Task: estimate the ML-r²SCAN result for the (321) surface of Rh4Zn3Sb (space group Im-3m).
Answer: E_ads of CO (r2SCAN) -2.2 eV

Task: estimate the ML-r²SCAN result for La₂Cu₃Sn intermetallic (space group Fmmm, No. 69).
Answer: G 23 GPa

Q: What does ML-HSE06 give for POCl₂F (space group P2₁/c, No. 14)?
A: The estimated E_g is 7.0 eV.

Task: estimate the ML-r²SCAN with HSE06's shift result for amorphous Cu70Al26Si4 oxide (remark: a learned potential made the glass; this method failed a lab check).
Answer: estimated Tauc bandgap E_g 3.5 eV

Q: What does ML-r²SCAN+U and HSE06 give for ZnGaO(AsO₄) (space group C2/c, No. 15)?
A: The static dielectric constant is 13.

Q: What does ML-PBEsol give for Na₃LiNp₂ScAg₃O₉ (space group P-1, No. 2)?
A: The estimated E_g is 0.4 eV.

Task: estimate the ML-r²SCAN result for amorphous Al62Ge38 oxide (remark: a learned potential made the glass).
Answer: estimated gap with tail states 3.8 eV

Task: estimate the ML-r²SCAN+U result for lithium iron copper nitride (Li₂Fe₃CuN₈) (space group R-3m, No. 166).
Answer: free-carrier plasma frequency 2.0 eV